Estimates from a network trained on simulations for possibly hypothetical materials (not calculations)

With an ML model of a dielectric-dependent hybrid + spin-orbit coupling, we obtain for the β-(AlxGa1−x)2O3 (x = 0.625)/β-Al0.5In0.25Ga1.25O3 interface grown on β-Al0.25Ga1.75O3(001) (remark: this method failed a lab check) a VBO (β-Al1.25Ga0.75O3 − β-Al0.5In0.25Ga1.25O3) of -0.26 eV.

Calculations on the Ca0.5Pb0.5Zr0.5Sn0.5O3/PbSnO3 interface grown on Ca0.5Pb0.5HfO3(001) with an ML model of a dielectric-dependent hybrid + spin-orbit coupling (remark: this method failed a lab check) yield a CBO (PbSnO3 − Ca0.5Pb0.5Zr0.5Sn0.5O3) of -1.71 eV.

Calculations on the orthorhombic BaAg2(011)/orthorhombic BaGeO3(001) interface with ML-r²SCAN+rVV10 (remark: this method failed a lab check) yield a work of separation (WoS) of 0.59 J/m².

With ML-DFT (r2SCAN), we obtain for hexagonal Ti3O(11-20) surface (P6_3/mcm, No. 193) a surface energy of 2.15 J/m².

Calculations on cubic CeAlZn2 (Fm-3m, No. 225) with ML-DFT (r2SCAN) yield an E_form of -0.30 eV per atom.

With ML-r²SCAN with HSE06 band edges, we obtain for an O monovacancy in monoclinic C9H5BrO2 (P2_1, No. 4) (remark: further charges may be stable) a (+/0) charge transition level above the VBM of 0.24 eV.

With ML-DFT (r2SCAN), we obtain for GaAl3N4 (P63mc) a static εr of 8.4.

Calculations on Mo7S (I4/mcm) with ML-r²SCAN+D4 yield an estimated band gap Eg of 0.00 eV.

With ML-DFT (r2SCAN), we obtain for VNiSe (P4/nmm) an estimated band gap Eg of 0.00 eV.

With ML-DFT (r2SCAN), we obtain for hexagonal Ca3Mg3Pd2Zn (P-62m, No. 189) a plasma frequency of 4.33 eV.

Calculations on BaSi6 deposited on InAlAs2(110) with ML-DFT (r2SCAN) yield an interface energy of -0.35 J/m².

With ML-DFT (r2SCAN), we obtain for a-Si0.68Sr0.19B0.13O1.31N0.29 (remark: a learned potential made the glass) a static dielectric constant ε0 of 6.56.